Estimates from a network trained on simulations for materials that may not exist (not calculations).

Calculations on the junction between InAlN (In fraction 0.375) and AlGaN (Al fraction 0.6875) grown on In₀.₃₁₂₅Ga₀.₆₈₇₅N(0001) with ML-HSE06 with spin–orbit coupling (remark: this method failed a lab check) yield a barrier height for holes going from In₀.₃₇₅Al₀.₆₂₅N to Al₀.₆₈₇₅Ga₀.₃₁₂₅N of 0.12 eV.

With ML-r2SCAN, we obtain for a-Sb₄₆Se₅₄ (remark: a learned potential made the glass) a dielectric constant κ (static) of 28.6.